Estimates, from a fitted model

-- ML-estimated thermal conductivity of S6Tm3Y is 1.04 W m⁻¹ K⁻¹
Ir5Tl's room-temperature ML-estimated thermal conductivity k is 22.7 W m⁻¹ K⁻¹.
AlCa3Sb3 sample notes — ML-estimated room-temperature thermal conductivity should be 1.2 W/(m K).
The ML-estimated thermal conductivity λ of Hf3Ni3Mg1.6Ag2.4 is 0.077 W/(cm K) (room temperature).